Surrogate-model predictions

compound & case & theory & fixed-charge binding energy (q = 0) [eV] \\
\hline
monoclinic HfO2 & Mo_Hf-Cu_i complex & surrogate HSE06 & 0.77 \\